{"formula": "Ta(K) alloy at 900 K", "xc": "ML-r2SCAN meta-GGA", "grain-boundary segregation free energy ΔG_seg [eV]": -1.71}
{"formula": "platinum disulfide monolayer supported on magnesium (10-10)", "xc": "ML-r2SCAN+rVV10", "ideal work of separation (unrelaxed) [J/m2]": 1.71}